Approximate values: calculated results with some random noise added.

The work of separation that approximate r2SCAN+rVV10 assigns to Pm-3n Cr3Si(110) on Fd-3m SrPd2(110) is about 3.60 J/m².
Entry for migration of the Ga interstitial in wurtzite aluminum nitride (charge state +1): approximate r2SCAN upper bound on the migration barrier (in all three dimensions) = 2.16 eV.
Approximate r2SCAN+rVV10 with HSE06 band edges hole barrier for Ru(0001)/single-layer WSSe (Se side down) (remark: this method failed a lab check: a barrier's change between two contacts, against spectra): about 1.00 eV.
Using approximate HSE06, we find that the binding energy (positive if they attract) (Fermi level at the conduction band's bottom) for a Hf–vacancy defect pair (Hf(Al)–v(Al)) in θ-aluminum oxide (remark: v_Al(-3) may not be converged) is about 0.20 eV.
Approximate HSE06 | Au migration by the interstitial mechanism in SnO2 (P42/mnm, rutile, charge +1) | migration barrier (along [0 0 1]) | 0.14 eV
Estimated binding energy (positive if they attract) (Sc_Hf(0) + H_i(+1) → Sc_Hf–H_i(+1)) for Sc on Hf's site next to interstitial H in HfZrO4 (Pc, an ordered alloy) (approximate r2SCAN): about 0.25 eV.
In the case of a film of Ta3Al on a-SiO2 (remark: a learned potential made the glass), the unrelaxed work of separation from approximate r2SCAN is 1.47 J/m².
Within the approximate r2SCAN approximation, the metastable transition level above valence band (0/-1) for an O interstitial (O(i)) in HfO2 (hafnia) (Pca21, no. 29) takes the value about 1.70 eV.
At the approximate HSE06 level, the transition level above valence band (+1/0) for W incorporated on the Hf sublattice (W(Hf)) in monoclinic hafnia is 2.96 eV.
The value we adopt for the approximate HSE06 binding energy (positive if they attract) (between neutral defects) of Be on Ga's site next to Be on Ga's site in β-Ga2O3 (C2/m) is -0.19 eV.
Question: For In0.75Al0.25As0.875Sb0.125/AlSb, strained to GaSb (110), what is the electron barrier from the first layer into the second in approximate HSE06 with spin–orbit coupling? Answer: about 0.9 eV.
